Predictions of a model fitted to DFT for real and hypothetical materials:

formula, space group, method, remark, result
Sc2SnIn8, "P4/mmm, #123", ML-DFT (r2SCAN), -, shear elastic modulus 15.3 GPa
"SrHfxTi1−xO3 (x = 0.75)/KTaO3 heterostructure, pseudomorphic on SrHf0.75Ti0.25O3(001)", -, an ML model of a dielectric-dependent hybrid + SOC, this method failed a lab check, conduction band discontinuity ΔE_c (positive if higher in KTaO3) -0.93 eV
Dy2GeO5 (111) surface, "C2/c, #15", ML-DFT (r2SCAN), 4f levels left out, VBM depth below vacuum 6.48 eV
FeAl on InAlAs2(001), -, ML-r2SCAN with HSE06 band edges, this method failed a lab check, E_c − E_F at the interface 0.45 eV
MgZnO2, I-42d, ML-DFT (r2SCAN), -, total (electronic + ionic) dielectric constant 7.0
HfCo3 (111) surface, "Pm-3m, #221", an ML model of the study of adsorption in HSE06+D4 (starting from r2SCAN's structures), -, energy change on fluorine adsorption using the HSE06 hybrid functional with Grimme's D4 dispersion -1.78 eV
"orthorhombic V3B4(112) on a cubic Na2Se(110) substrate, fit 3", -, ML-r2SCAN+rVV10 with HSE06 band edges, this method failed a lab check, E_c − E_F at the interface 0.35 eV
interface between CdZr and HfSiO4, -, ML-DFT (r2SCAN), a learned potential made the glass; this method failed a lab check, WF_eff 3.89 eV
V2C/GaP(001) metal-semiconductor junction, -, ML-r2SCAN with HSE06 band edges, this method failed a lab check, E_c − E_F at the interface 1.12 eV
spinel Mg2GeO4(111)/monoclinic BiO2(111) stack, -, ML-r2SCAN+rVV10, this method failed a lab check, separation work 2.51 J m⁻²
CaNiIn2, "Cmcm, #63", ML-DFT (r2SCAN), -, ω_p 4.61 eV
Tl2Cs3Br5, "C2/m, #12", ML-r2SCAN+rVV10, -, formation energy per atom -1.58 eV atom⁻¹